Surrogate-model predictions for known or invented materials (not simulated directly):

## K₂SnCl₆ (110)/TiPtSn (110) interface
ML-r2SCAN+rVV10 with HSE06 band edges results
valence band offset of K₂SnCl₆ with respect to TiPtSn: -3.18 eV

## InSr₅Zn₂ (I4/mcm, No. 140)
ML-r2SCAN meta-GGA results
incompressibility: 22.6 GPa

## Sc2SeS2 (Immm), Zn on Sc's site, in the growth that favours it most
ML-r2SCAN with HSE06 band edges results
remark: further charges may be stable
energy of defect formation with the Fermi level at the gap centre: 1.02 eV

## ScIr on β-Ga2O3(010)
ML-r2SCAN with HSE06 band edges results
remark: this method failed a lab check
n-type Schottky barrier height: 0.05 eV

## CrTeO6 (P21), at 300 K
ML-r2SCAN meta-GGA results
phonon thermal conductivity of the isotopically pure crystal: 8.1 W/(m·K)

## chalcopyrite GeMgP₂, Ga at the Ge position
an ML model of the study of a defect (r2SCAN, against HSE06's band edges) results
remark: further charges may be stable
defect formation energy at mid-gap under the most favorable growth conditions: 0.48 eV

## FO₂YZn (R3m, No. 160), F self-interstitial
ML-HSE06 hybrid DFT results
remark: further charges may be stable
(0/+1) donor level above the valence band: 0.36 eV

## SrSnO₃/AgTa₀.₂₅Nb₀.₇₅O₃, pseudomorphic on Ba₀.₅Pb₀.₅SnO₃(001)
an ML model of a dielectric-dependent hybrid+SOC results
remark: this method failed a lab check
valence band offset of SrSnO₃ with respect to AgTa₀.₂₅Nb₀.₇₅O₃: -1.19 eV

## Cs₃GaS₃ (Pm, No. 6)
ML-r2SCAN+rVV10 results
heat of formation: -1.34 eV/atom

## Ba₆Ga₂NiSe₁₉Te₃ (Amm2, No. 38)
ML-DFT (PBEsol) results
incompressibility: 30.4 GPa

## Nb₂Rh₉Ti (P4/mmm, No. 123), neutral missing Rh atom, μ_Rh at the Rh-rich limit
ML-r2SCAN meta-GGA results
formation energy E_f: 2.68 eV

## BaF₈Sr₃ (Pm3̄m, No. 221), O at the F position
ML-r2SCAN with HSE06 band edges results
remark: further charges may be stable
(0/+1) donor level above the valence band: 1.71 eV

## diamond (100)–Yb₃Ge₅ interface
ML-r2SCAN meta-GGA results
interfacial energy per unit area (γ_int): 4.34 J/m²

## β-Ga₂O₃ (2̄01)–ScGa₂ interface
ML-r2SCAN with HSE06 band edges results
remark: this method failed a lab check
n-type Schottky barrier height: -0.25 eV

## Cu2O (Pn-3m), F on O's site
ML-r2SCAN with HSE06 band edges results
remark: further charges may be stable
(-1/0) acceptor level above the valence band: 0.93 eV

## CdSeTe (Te fraction 0.75)/HgMgTe (Hg fraction 0.5625), pseudomorphic on Cd₀.₅₆₂₅Mg₀.₄₃₇₅Te(001)
ML-HSE06+SOC results
remark: this method failed a lab check
valence band offset of CdSe₀.₂₅Te₀.₇₅ with respect to Hg₀.₅₆₂₅Mg₀.₄₃₇₅Te: -0.08 eV

## AlN (0001)–La₅Si₃ interface
ML-r2SCAN with HSE06 band edges results
remark: this method failed a lab check
n-type Schottky barrier height: 2.08 eV

## AlO₆Sr₂W(1 1 0) surface (P2₁/c, No. 14), from the bulk band edges
ML-r2SCAN+U results
E_vac − E_VBM: 3.14 eV

## crystalline HfMoC₂ on an amorphous HfO₂ substrate, with 7 O/nm² at the interface
ML-r2SCAN meta-GGA results
remark: a learned potential made the glass
unrelaxed work of adhesion: 3.08 J/m²

## RuIn₃ (101)/hexagonal MoTe₂ (0001) interface, lattice match 2
ML-r2SCAN+rVV10 with HSE06 band edges results
valence band offset of RuIn₃ with respect to MoTe₂: 0.62 eV

## O₃RaZn₂(011̄2) surface (P3̄m1, No. 164)
ML-r2SCAN meta-GGA results
surface energy: 0.43 J/m²

## Na2MoTcO6 (P21/c)
ML-r2SCAN+U results
shear modulus: 100 GPa

## Ba₀.₅Pb₀.₅TiO₃/Ba₀.₅Pb₀.₅SnO₃, pseudomorphic on Ca₀.₅Pb₀.₅Zr₀.₅Hf₀.₅O₃(001)
an ML model of a dielectric-dependent hybrid+SOC results
remark: this method failed a lab check
valence band offset of Ba₀.₅Pb₀.₅TiO₃ with respect to Ba₀.₅Pb₀.₅SnO₃: 0.79 eV

## Nb₂O₅ (100)/Mg₂AsN₃ (100) [Cmc2₁] interface
ML-r2SCAN+rVV10 with HSE06 band edges results
valence band offset of Nb₂O₅ with respect to Mg₂AsN₃: -1.23 eV

## CrGeMgS₄ (Imma, No. 74)
ML-r2SCAN meta-GGA results
remark: without LO-TO splitting
maximum zone-center phonon frequency (no LO-TO splitting): 367 cm^-1

## NiAl (111) on PtGe (001), lattice match 2
ML-r2SCAN+rVV10 results
remark: this method failed a lab check
interface separation energy: 2.99 J/m²

## BaFeO₆SrTa (F4̄3m, No. 216)
ML-PBE0 results
total (electronic + ionic) dielectric constant: 60.4

## K₃Np₂PuTe₆ (C2/m, No. 12), for T = 300 K
ML-r2SCAN+rVV10 results
phonon thermal conductivity of the isotopically pure crystal: 2.15 W/(m·K)

## Li4Be3Nb4Sn4O19 (P-421m)
ML-HSE06 hybrid DFT results
predicted bandgap energy: 2.61 eV

## Al₂BaO₁₄Se₄Ti (P1̄, No. 2)
ML-r2SCANh results
remark: without LO-TO splitting
maximum zone-center phonon frequency (no LO-TO splitting): 928 cm^-1

## Se-doped Cu at 700 K
ML-r2SCAN meta-GGA results
ΔG_seg at grain boundaries: -0.80 eV

## Ge₃Si (P4̄m2, No. 115)
ML-r2SCANh results
electronic dielectric constant: 13.6